Surrogate-model predictions

We ran ML-DFT-HSE06 on the Ga_Zr–Zrᵢ center in monoclinic ZrO₂ (remark: shallow levels aren't counted) and found that its triple donor level (3+/2+) above E_v is 3.39 eV.